# Machine-learning estimates for materials that may not exist (not calculations)

## tetragonal Ca2IrLaLi (P4/mmm)
ML-DFT-r2SCAN results
unscreened plasma energy of the conduction electrons: 3.31 eV

## monoclinic In3La3Li2Pt8Sm2 (Cm)
ML-DFT-r2SCAN results
interband ε2 at 0.5 eV: 82

## hexagonal BeO (10-10)/cubic YNiBi (100)
ML-r2SCAN+rVV10 with HSE06 band edges results
conduction-band edge of BeO above that of YNiBi: 4.38 eV

## BaTmCo4O7 (P1)
ML-r2SCAN+U results
remark: 4f moments left out
energy gain of the FM state over the most stable alternative spin configuration: -58 meV per magnetic atom

## tetragonal KPd2Si2 (I4/mmm)
ML-DFT-r2SCAN results
K/G: 2.13

## orthorhombic CaIr20Pd4Sr (Pca21)
ML-DFT-r2SCAN results
R(650 nm): 69.7 %

## orthorhombic CaMgO4Pb (Imma), evaluated at temperature T = 300 K
ML-r2SCAN+U results
percent of heat-carrying phonon scattering due to four-phonon processes: 4.70

## tetragonal NaO8Sn4 (I4/m)
ML-DFT-r2SCAN results
density of states at the Fermi level: 0.086 per eV per atom

## orthorhombic Cu2MgSe2 (Pnnm)
ML-DFT-r2SCAN results
stiffness matrix element C13: 48 GPa

## trigonal Au4BSi3Sr2 (P-3m1)
ML-DFT-r2SCAN results
A^U: 0.46

## Nd2AlN3 (Pnma)
ML-DFT-r2SCAN results
volume per atom: 14.4 A^3/atom

## tetragonal Al2MgRe (P4/mmm)
ML-DFT-r2SCAN results
CIELAB lightness L*: 73.3